Rough figures, taken from calculations and perturbed at random.

For H at an interstitial site neighboring H at an interstitial site in α-calcium fluoride, the approximate r2SCAN meta-GGA binding energy of the complex (positive if bound) for H_i′ + H_i′ -> (H_i-H_i)′′ is about 0.19 eV.
Checked the approximate HSE06 hybrid DFT metastable (+1/0) thermodynamic transition level below the conduction band edge for an Y vacancy neighboring H at an interstitial site in cubic yttrium oxide (Ia-3) (remark: the host may rearrange around v_Y–H_i(+1)) and got 4.09 eV.
Approximate HSE06 hybrid DFT puts the band offset shift (In0.5Ga0.5As − InP) for the In0.5Ga0.5As/InP(001) heterojunction with an interfacial Cl interstitial (1.43×10¹⁴ per cm²) (remark: a nearly equal site gives another shift) at -0.11 eV.
The approximate HSE06+SOC number for the conduction band offset Ec(InAs0.3125P0.6875) − Ec(In0.25Ga0.75As) of the InxGa1−xAs (x = 0.25)/InAs1−xPx (x = 0.6875) heterojunction on InP(110) is about 0.27 eV.
Approximate r2SCAN with HSE06 band edges | ZnO (000-1) with a FeB overlayer (remark: this method failed its lab check) | electron Schottky barrier | 0.2 eV
The short answer is that the approximate r2SCAN meta-GGA (+1/0) thermodynamic transition level above the valence band edge for Ag substituting for Zn neighboring a Zn vacancy in zinc-blende ZnS (remark: Ag_Zn–v_Zn(+1) can rearrange into a lower defect; the host may rearrange around Ag_Zn–v_Zn(+1); the host may rearrange around Ag_Zn–v_Zn(0); Ag_Zn–v_Zn can rearrange into a lower defect) is about 0.02 eV.
The energy change on moving the impurity from bulk silicon to the interface that approximate r2SCAN meta-GGA assigns to Pb in place of Ge or Si at the interface of Si0.5Ge0.5 on Si(001) (0.84×10¹⁴ per cm²) (remark: the alloy is an ordered stand-in) is -0.06 eV.
Note on WSeS on HfSe2 (remark: this method failed a lab check: barrier for holes): valence band offset Ev(HfSe2) − Ev(WSeS) with approximate r2SCAN+rVV10 with HSE06 band edges is about -0.3 eV.
For Al substituting for Sc neighboring N substituting for O in cubic scandium oxide (Ia-3), the binding energy of the complex (positive if bound) for neutral pair from neutral constituents at the approximate HSE06 hybrid DFT level of theory is 0.38 eV.
The migration barrier in the (0 0 1) plane obtained with approximate r2SCAN meta-GGA for Ge_i diffusion in hexagonal boron nitride (q = 0, unpaired electrons: 2) is about 0.1 eV.
We consider Hf substituting for Al neighboring Hf substituting for Al in aluminum nitride, for which the approximate HSE06 hybrid DFT binding energy of the complex (positive if bound) for neutral pair from neutral constituents is 0.9 eV.
Based on approximate HSE06 hybrid DFT, the binding energy of the complex (positive if bound) for neutral pair from neutral constituents for Si substituting for Al neighboring Zn substituting for Al in α-alumina (R-3c) is estimated at 7.70 eV.
According to approximate dielectric-dependent hybrid+SOC, the conduction band offset Ec(β-Al0.75In0.25GaO3) − Ec(β-Al1.5In0.5O3) for the β-(AlxIn1−x)2O3 (x = 0.75)/β-AlxIn1−xGaO3 (x = 0.75) heterojunction on β-Ga2O3(010) equals about -0.62 eV.
The approximate HSE06 hybrid DFT data give the binding energy of the complex (positive if bound) for Fermi level at the host's own trapped hole's level for an In vacancy neighboring F at an interstitial site in cubic indium oxide (remark: v_In–F_i(0) can rearrange into a lower defect; the host may rearrange around v_In–F_i(0); v_In–F_i can rearrange into a lower defect; v_In(+2) can rearrange into a lower defect; the host may rearrange around v_In(+2); F_i(+1) can rearrange into a lower defect; F_i can rearrange into a lower defect) as -0.2 eV.
We report the approximate HSE06 hybrid DFT metastable (0/-1) thermodynamic transition level above the valence band edge for F on O's site next to a vacancy of Hf in HfZrO4 (Pc, an ordered alloy) (remark: the host may rearrange around F_O–v_Hf(0); F_O–v_Hf can rearrange into a lower defect) as 1.81 eV.
Note that the approximate HSE06 hybrid DFT binding energy of the complex (positive if bound) for EF at the VBM for Na on Sn's site next to Na on Sn's site in α-SnO (P4/nmm) is about -0.4 eV.
In approximate HSE06 hybrid DFT, the migration barrier for 3D diffusion associated with N_i diffusion in bixbyite scandium oxide (q = -3) (remark: In r2SCAN a form with the displaced host atom further from the guest, or the host further rearranged, lies up to 0.3 eV below the lowest compact form) is 1.73 eV.
